These calculated values have been blurred a little, so none is exact.

As for WSTe on GeSe (remark: this method failed a lab check: barrier for holes), the valence band offset ΔE_v (positive if lower in the top layer) with approximate r2SCAN+rVV10 with HSE06 band edges comes out at -0.5 eV.
For Sc2O3(110) on top of cubic C(110), the approximate r2SCAN+rVV10 with HSE06 band edges valence band offset ΔE_v (positive if lower in the substrate) is -2.1 eV.
The approximate r²SCAN result for the dopant energy at the interface relative to that in bulk Al0.25Ga0.75As of Bi in place of As at the interface of Al0.25Ga0.75As on GaAs(001) (1.56×10¹⁴ per cm²) is about -0.09 eV.
As for the sulfur atom replacing silicon at film site 2, with 5 titanium and 1 silicon neighbours, in wide sample 8 of an amorphous Ti0.50Si0.50 contact to silicon, the change in electron Schottky barrier height with approximate r2SCAN (VASP, relaxed) comes out at about 0.02 eV.
